Machine-learning estimates, not calculations

Crystal, Theory, Remark, Work of separation [J/m2]
orthorhombic Hf3AlN(010)/tetragonal Cs2HgO2(001) stack, ML-predicted r²SCAN+rVV10, this method failed a lab check: work of separation, 0.77
Pm-3m TiTc(100) on P21/m MoTe2(001), ML-predicted r²SCAN+rVV10, -, 2.09